| Compound | Symmetry | Theory | Result |
|---|---|---|---|
| K2TaAsO6 | Fm-3m | ML-r2SCAN | electronic permittivity by r2SCAN 4.6 |
| K4Rb2Ag2P5 | P21/m | ML-r2SCAN+rVV10 | mean linear thermal expansion at 300 K 23 ppm/K |
| Al(001) on Sr-ended SrHfO3(010) (orthorhombic perovskite structure) | - | ML-r2SCAN+rVV10 with HSE06 band edges | electron barrier 1.4 eV |
| monolayer WSSe (S side down) contacted by Cu3Au (111) | - | ML-r2SCAN+rVV10 | unrelaxed work of separation 0.7 J/m² |